Surrogate-model predictions

Q: What does ML-r2SCAN+rVV10 give for the body-centered tetragonal In(001)/hexagonal AuSn(10-11) interface?
A: The ideal work of separation is 1.4 J/m2.

Q: What does ML-r2SCAN+rVV10 give for Pbcn W2C(010) on P-3m1 SrZn2P2(0001) (remark: this method failed a lab check: work of separation)?
A: The ideal work of separation is 2.6 J/m2.

Task: estimate the ML-r2SCAN+rVV10 result for the TiO2(101) [P42/mnm]/trigonal CaSb2O6(10-11) interface.
Answer: ideal work of separation 1.3 J/m2

Q: What does ML-r2SCAN+rVV10 give for the cubic Mo3Ge(110)/orthorhombic BaTiO3(010) interface (remark: this method failed a lab check: work of separation)?
A: The ideal work of separation is 2 J/m2.

Q: What does ML-r2SCAN+rVV10 give for the hexagonal YB2(10-11)/monoclinic HgCdO2(11-1) interface (remark: this method failed a lab check: work of separation)?
A: The ideal work of separation is 3.3 J/m2.

Q: What does ML-r2SCAN+rVV10 give for N-terminated δ-MoN-structured MoN(11−20) covered by CoAl(110) (remark: this method has passed no lab check, and failed one on pairs that react)?
A: The ideal work of separation is 2.2 J/m2.

Q: What does ML-r2SCAN+rVV10 give for the rhombohedral Ti8C5(0001)/hexagonal K3Bi(0001) interface (remark: this method failed a lab check: work of separation)?
A: The ideal work of separation is 0.8 J/m2.

Task: estimate the ML-r2SCAN+rVV10 result for the orthorhombic Y3Ge5(001)/cubic SrZrO3(100) interface (remark: this method failed a lab check: work of separation).
Answer: ideal work of separation 1.2 J/m2